Estimates for ideal, clean interfaces

| Formula | Functional | Remark | Work of separation [J/m²] |
|---|---|---|---|
| tetragonal WSi2(101) on top of rhombohedral GeSb2Te4(0001) | ML-predicted r²SCAN+rVV10 | this method failed a lab check: work of separation | 0.8 |
| cubic CoSi2(110) on top of cubic Cs2GeF6(110) | ML-predicted r²SCAN+rVV10 | this method failed a lab check: work of separation | 0.5 |
| Pnnm NiSb2(101) on P4/mmm TiAlN2(001) [rock salt (100)] | ML-predicted r²SCAN+rVV10 | - | 1.5 |
| fcc Pt(111) on top of FeB-type ZrGe(110) | ML-predicted r²SCAN+rVV10 | - | 3.7 |
| P63/mmc Ru2B3(10-10) on I4/mmm ZrH2(101) | ML-predicted r²SCAN+rVV10 | - | 3.7 |
| bcc Mo(110) on top of orthorhombic V2C(110) | ML-predicted r²SCAN+rVV10 | - | 5.1 |
| Zn(0001)/Ti-terminated Ti2AlN(0001) interface | ML-predicted r²SCAN+rVV10 | this method has passed no lab check, and failed one on pairs that react | 3.4 |
| Fe(110)/CaMoO4(001) interface | ML-predicted r²SCAN+rVV10 | this method failed a lab check: a work of adhesion's change between two substrates | 1.5 |